| Crystal | Symmetry | Functional | E_coh [eV/atom] |
|---|---|---|---|
| In4 Rh5 Sn1 | P4/mmm, no. 123 | ML-r2SCAN | 4.50 |
| Ca1 Hg1 O3 Pd1 | Imm2, no. 44 | ML-r2SCAN | 3.90 |
| Ca2 Pd1 Pt1 | Fm3̄m, no. 225 | ML-r2SCAN | 4.31 |
| Ag1 Cu1 Ge2 Sr1 | P4/nmm, no. 129 | ML-r2SCAN | 3.59 |
| magnesium arsenate (Mg₃(AsO₄)₂) | R3, no. 146 | ML-r2SCAN | 4.78 |
| La1 Mo1 Pb3 S12 | C2/m, no. 12 | ML-r²SCAN+rVV10 | 3.95 |
| La6 Pt5 | C2/m, no. 12 | ML-r2SCAN | 5.82 |
| As2 Cu1 Ir1 Li1 Rh1 Zr2 | P4̄m2, no. 115 | ML-r²SCAN+rVV10 | 5.45 |
| Nb2Co5P4Se | C2/m | ML-r2SCAN | 5.03 |
| SrHgTe2 | I4/mcm | ML-r²SCAN+rVV10 | 2.95 |
| Bi1 Mn6 Rh1 Te9 | Pm, no. 6 | ML-r2SCAN | 3.25 |
| Au1 B2 Pt2 | I4/mmm, no. 139 | ML-r2SCAN | 5.57 |
| Cr2 O6 Sc1 V1 | Pnma, no. 62 | ML-r2SCAN | 6.06 |
| As2 Ce1 Se4 | P1̄, no. 2 | ML-r2SCAN | 3.66 |
| Ba4W3TeO12 | Im-3m | ML-r2SCAN | 6.11 |
| Al1 La1 Mg1 O4 | Imma, no. 74 | ML-r2SCAN | 6.18 |
| Co1 Hf3 Zn3 | Fd3̄m, no. 227 | ML-r2SCAN | 4.28 |
| C1 Ga1 Mn1 V1 | P3̄m1, no. 164 | ML-r2SCAN | 5.01 |
| NaBa2Zn2In9 | Immm | ML-r2SCAN | 2.44 |
| La1 Mg4 Te2 Y1 | Pmc2₁, no. 26 | ML-r2SCAN | 3.16 |
| ScPd5Sn | P4/mmm | ML-r2SCAN | 4.66 |
| La2MgN2Br2 | I4/mmm | ML-r²SCAN+rVV10 | 5.06 |
| Al2 Pd5 Pt5 Ru4 | I4₁md, no. 109 | ML-r2SCAN | 5.38 |
| In3AgSn3Bi3 | R3m | ML-r²SCAN+rVV10 | 2.84 |
| Ta3FeB4N | F-43m | ML-r2SCAN | 7.18 |
| Ba5CoBi | I41/acd | ML-r2SCAN | 2.72 |
| SrMnHfZrO6 | F-43m | ML-r2SCAN | 6.69 |
| Ni4 P1 Pd4 Sr2 | Fm3̄m, no. 225 | ML-r2SCAN | 4.15 |
| AsH₁₆C₁₂NO₉ | C2/c, no. 15 | ML-r²SCAN+rVV10 | 4.72 |
| Ge8 Ho6 In3 Sm2 Ti1 | Amm2, no. 38 | ML-r2SCAN | 4.68 |
| Eu2VO4 | I4/mmm | ML-r2SCAN | 6.00 |
| Nb1 Pt12 Si3 | P4/mmm, no. 123 | ML-r2SCAN | 6.07 |